PbIr3/a-Al2O3 by ML-r²SCAN (remark: a learned potential made the glass; this method failed a lab check) → effective work function 4.42 eV
crystalline W3Lu/a-ZrO2 by ML-r²SCAN (remark: a learned potential made the glass; this method failed a lab check) → effective work function 3.67 eV
crystalline W3HfC4/a-Al2O3 by ML-r²SCAN (remark: a learned potential made the glass; this method failed a lab check) → effective work function 3.96 eV
Sn3Ti/a-HfO2 by ML-r²SCAN (remark: a learned potential made the glass; this method failed a lab check) → effective work function 3.96 eV
V3In/a-HfO2, with 2 O/nm² at the interface by ML-r²SCAN (remark: a learned potential made the glass; this method failed a lab check) → effective work function 3.96 eV
Be3Mo/a-Al2O3, with 7 O/nm² at the interface by ML-r²SCAN (remark: a learned potential made the glass; this method failed a lab check) → effective work function 4.07 eV
crystalline HfTa on amorphous ZrO2 by ML-r²SCAN (remark: a learned potential made the glass; this method failed a lab check) → effective work function 3.63 eV
crystalline Mo3TaN4/a-SiO2 by ML-r²SCAN (remark: a learned potential made the glass; this method failed a lab check) → effective work function 3.72 eV
Co3Si/a-HfSiO4, with 2 O/nm² at the interface by ML-r²SCAN (remark: a learned potential made the glass; this method failed a lab check) → effective work function 4.92 eV
NiTa/a-HfSiO4 by ML-r²SCAN (remark: a learned potential made the glass; this method failed a lab check) → effective work function 4.26 eV
largely disordered LuNb on amorphous HfO2 with 7 O/nm² between them by ML-r²SCAN (remark: a learned potential made the glass; this method failed a lab check) → effective work function 3.37 eV
crystalline V3TaN4/a-HfSiO4 by ML-r²SCAN (remark: a learned potential made the glass; this method failed a lab check) → effective work function 4.07 eV
largely disordered ZnZr on amorphous HfO2 by ML-r²SCAN (remark: a learned potential made the glass; this method failed a lab check) → effective work function 3.59 eV
Re3Pd on amorphous HfSiO4 with 7 O/nm² between them by ML-r²SCAN (remark: a learned potential made the glass; this method failed a lab check) → effective work function 5.59 eV
crystalline Al3ZrN4/a-SiO2 by ML-r²SCAN (remark: a learned potential made the glass; this method failed a lab check) → effective work function 3.32 eV
W3Bi/a-SiO2 by ML-r²SCAN (remark: a learned potential made the glass; this method failed a lab check) → effective work function 4.10 eV
crystalline Nb3Pd on amorphous Al2O3 by ML-r²SCAN (remark: a learned potential made the glass; this method failed a lab check) → effective work function 4.10 eV
largely disordered CdSc/a-Al2O3 by ML-r²SCAN (remark: a learned potential made the glass; this method failed a lab check) → effective work function 3.41 eV
GaRu/a-Al2O3 by ML-r²SCAN (remark: a learned potential made the glass; this method failed a lab check) → effective work function 4.03 eV
crystalline TiAlN2 on amorphous SiO2 by ML-r²SCAN (remark: a learned potential made the glass; this method failed a lab check) → effective work function 3.19 eV
crystalline Hf3Au/a-Al2O3 by ML-r²SCAN (remark: a learned potential made the glass; this method failed a lab check) → effective work function 3.72 eV
Re3Pb/a-ZrO2 by ML-r²SCAN (remark: a learned potential made the glass; this method failed a lab check) → effective work function 4.45 eV
Fe3Ta on amorphous SiO2 by ML-r²SCAN (remark: a learned potential made the glass; this method failed a lab check) → effective work function 4.13 eV
crystalline Mo3Ta/a-Al2O3 by ML-r²SCAN (remark: a learned potential made the glass; this method failed a lab check) → effective work function 4.19 eV
CaMg/a-ZrO2 by ML-r²SCAN (remark: a learned potential made the glass; this method failed a lab check) → effective work function 3.52 eV
Ti3Tc/a-HfO2, with 7 O/nm² at the interface by ML-r²SCAN (remark: a learned potential made the glass; this method failed a lab check) → effective work function 3.64 eV
crystalline Mo3Au/a-Al2O3, with 4.5 O/nm² at the interface by ML-r²SCAN (remark: a learned potential made the glass; this method failed a lab check) → effective work function 4.80 eV
BaLa/a-ZrO2 by ML-r²SCAN (remark: a learned potential made the glass; this method failed a lab check) → effective work function 3.55 eV
PtTl on amorphous Al2O3 by ML-r²SCAN (remark: a learned potential made the glass; this method failed a lab check) → effective work function 4.10 eV
crystalline Au3W/a-Al2O3, with 4.5 O/nm² at the interface by ML-r²SCAN (remark: a learned potential made the glass; this method failed a lab check) → effective work function 5.73 eV
crystalline VTiN2/a-SiO2 by ML-r²SCAN (remark: a learned potential made the glass; this method failed a lab check) → effective work function 3.72 eV
V3Cd/a-HfSiO4 by ML-r²SCAN (remark: a learned potential made the glass; this method failed a lab check) → effective work function 4.01 eV